Estimates, from a fitted model

Table. ML-estimated atomic volume Ω [Å³ per atom].
rubidium gallium selenide Rb2Ga2Se5 is 30.2
GeP2Rh2Se7 is 22.5
barium dysprosium strontium oxide BaDy2SrO5 (Pnma) is 16.01
KSbI3 is 42.6
CeH2CI2O6 is 15.92
Al2P3H7F5BrO12 is 11.02
Nd-Al-Zn compound NdAl2Zn2 is 19.33
titanium niobium indium chloride TiNb6In2Cl18 is 23.0
SrSbO3 is 14.13
K2SrVP2O9 is 14.18
La6RhBr10 is 34.2
P21/c KRuBrF3O3 is 16.30
Pb0.85Ba0.15Zn0.283Nb0.567Ti0.15O3 is 13.87
TlH7Ru5O2 is 8.98
barium antimonide Ba2Sb is 41.9
PSO is 20.1